# Surrogate-model predictions for materials that may not exist (not calculations)

Formula  Method  Remark  Formation energy E$_{f}$ [eV/atom]
amorphous Zn63Ge21S16 oxide  ML-r²SCAN+rVV10  a learned potential made the glass  -1.8